Surrogate-model predictions

formula  symmetry  case  functional  result
ZrSiO4  I41/amd  Mg on Si's site next to Ta on Zr's site  ML-HSE06 hybrid DFT  binding energy (positive if they attract) (Fermi level at mid-gap) 1.05 eV
alpha-alumina  -  (F(O) + Co(i)) complex  ML-estimated HSE06 hybrid DFT  binding energy (positive if they attract) (Fermi level at mid-gap) -0.27 eV
Si2N2O (disilicon dinitride oxide)  No. 36  (Be(Si) + V(O)) complex  surrogate HSE06 hybrid DFT  binding energy (positive if they attract) (between neutral defects) 4.29 eV
β-gallium oxide  No. 12  (Sn(Ga) + Y(Ga)) complex  ML-HSE06 hybrid DFT  binding energy (positive if they attract) (Fermi level at the host's own trapped hole's level) -0.03 eV
HfO2 (hafnium oxide)  No. 29  (Ni(Hf) + Y(Hf)) complex  ML-estimated HSE06 hybrid DFT  binding energy (positive if they attract) (Ni_Hf(+1) + Y_Hf(-1) → Ni_Hf–Y_Hf(0)) 0.54 eV
monoclinic zirconia  -  (Mo(Zr) + V(Zr)) complex  ML-predicted HSE06 hybrid DFT  binding energy (positive if they attract) (between neutral defects) 3.1 eV
hexagonal gallium nitride  -  (C(Ga) + Cl(N)) complex  ML-predicted HSE06 hybrid DFT  binding energy (positive if they attract) (C_Ga(+1) + Cl_N(0) + e⁻ → C_Ga–Cl_N(0)) 2.25 eV
diamond cubic silicon  -  (P(Si) + Cu(i)) complex  surrogate HSE06 hybrid DFT  binding energy (positive if they attract) (P_Si(+1) + Cu_i(0) → P_Si–Cu_i(+1)) 0.05 eV
quartz (silica)  No. 154  (Fe(Si) + H(i)) complex  estimated HSE06 hybrid DFT  binding energy (positive if they attract) (Fermi level at mid-gap) 1.74 eV
alpha-germanium  -  (Pd(Ge) + V(Ge)) complex  ML-estimated HSE06 hybrid DFT  binding energy (positive if they attract) (Pd_Ge(0) + v_Ge(-2) → Pd_Ge–v_Ge(-2)) 2 eV
wurtzite AlN  P63mc  interstitial Be next to interstitial Co  ML-HSE06 hybrid DFT  binding energy (positive if they attract) (Be_i(0) + Co_i(+1) → Be_i–Co_i(+1)) 0.72 eV
β-silicon nitride  -  (Mg(Si) + P(N)) complex  surrogate HSE06 hybrid DFT  binding energy (positive if they attract) (Fermi level at the valence band's top) 5.98 eV
4H-silicon carbide  -  (B(C) + O(Si)) complex  ML-estimated HSE06 hybrid DFT  binding energy (positive if they attract) (B_C(-1) + O_Si(0) → B_C–O_Si(-1)) 1.49 eV
zincite (zinc oxide)  -  (Be(Zn) + Cl(O)) complex  estimated HSE06 hybrid DFT  binding energy (positive if they attract) (Be_Zn(0) + Cl_O(+1) → Be_Zn–Cl_O(+1)) 0.41 eV
bixbyite indium oxide  No. 206  (Si(O) + Zr(In)) complex  ML-predicted HSE06 hybrid DFT  binding energy (positive if they attract) (Si_O(+2) + Zr_In(+1) → Si_O–Zr_In(+3)) -0.62 eV
rutile titanium dioxide  -  (Be(Ti) + Sr(Ti)) complex  ML-predicted HSE06 hybrid DFT  binding energy (positive if they attract) (between neutral defects) 1.45 eV
indium gallium zinc oxide  P2/m, monoclinic  Al-on-Ga substitution adjacent to a B-on-Zn substitution, ordered alloy phase  ML-estimated HSE06 hybrid DFT  binding energy (positive if they attract) (Fermi level at the valence band's top) 0.03 eV
CaF2  Fm-3m  Lu on Ca's site next to Sn on Ca's site  estimated HSE06 hybrid DFT  binding energy (positive if they attract) (Lu_Ca(+1) + Sn_Ca(+2) → Lu_Ca–Sn_Ca(+3)) -0.59 eV
HfZrO4 (HZO)  No. 7  (Zn(Hf) + Zn(Hf)) complex, ordered alloy phase  ML-estimated HSE06 hybrid DFT  binding energy (positive if they attract) (Zn_Hf(-2) + Zn_Hf(-2) → Zn_Hf–Zn_Hf(-4)) -0.39 eV
α-tin monoxide  -  (C(O) + Na(Sn)) complex  ML-predicted HSE06 hybrid DFT  binding energy (positive if they attract) (Fermi level at the conduction band's bottom) -0.08 eV
cubic gallium arsenide  -  (C(As) + W(Ga)) complex  surrogate HSE06 hybrid DFT  binding energy (positive if they attract) (C_As(-1) + W_Ga(+1) → C_As–W_Ga(0)) 0.43 eV
CuAu-I ordered InGaAs2  -  (Mg(Ga) + Ga(i)) complex, ordered alloy phase  ML-estimated HSE06 hybrid DFT  binding energy (positive if they attract) (Fermi level at the valence band's top) 1.46 eV
zinc-blende ZnS  F-43m  interstitial Co next to interstitial Cu  ML-predicted HSE06 hybrid DFT  binding energy (positive if they attract) (Co_i(+1) + Cu_i(-1) → Co_i–Cu_i(0)) 1.05 eV
hafnon (hafnium silicate)  -  (Be(Hf) + Fe(i)) complex  surrogate HSE06 hybrid DFT  binding energy (positive if they attract) (Be_Hf(-2) + Fe_i(+3) → Be_Hf–Fe_i(+1)) 4.6 eV
hexagonal lanthanum oxide  No. 164  (Ca(La) + La(O)) complex  ML-predicted HSE06 hybrid DFT  binding energy (positive if they attract) (Ca_La(-1) + La_O(+3) → Ca_La–La_O(+2)) 1.4 eV
C-type scandium oxide  -  (S(O) + Sn(Sc)) complex  ML-HSE06 hybrid DFT  binding energy (positive if they attract) (S_O(0) + Sn_Sc(-1) → S_O–Sn_Sc(-1)) 0.52 eV
zinc-blende CdTe  F-43m  Ta on Cd's site next to interstitial H  estimated HSE06 hybrid DFT  binding energy (positive if they attract) (Fermi level at the conduction band's bottom) 0.66 eV
BN (boron nitride)  No. 216  (Se(N) + V(N)) complex  ML-HSE06 hybrid DFT  binding energy (positive if they attract) (between neutral defects) 3.58 eV
rhombohedral lanthanum aluminate  -  (In(La) + Mg(Al)) complex  estimated HSE06 hybrid DFT  binding energy (positive if they attract) (In_La(0) + Mg_Al(0) → In_La–Mg_Al(0)) 0.38 eV
zinc-blende InP  F-43m  Cu on In's site next to S on P's site  ML-predicted HSE06 hybrid DFT  binding energy (positive if they attract) (Cu_In(-2) + S_P(+1) → Cu_In–S_P(-1)) 0.92 eV
molybdenite (molybdenum disulfide)  No. 194  (F(S) + Na(Mo)) complex  ML-estimated HSE06 hybrid DFT  binding energy (positive if they attract) (Fermi level at the conduction band's bottom) 1.69 eV
tetragonal germanium dioxide  -  (Mg(Ge) + Li(i)) complex  ML-estimated HSE06 hybrid DFT  binding energy (positive if they attract) (Mg_Ge(-2) + Li_i(+1) → Mg_Ge–Li_i(-1)) 1.18 eV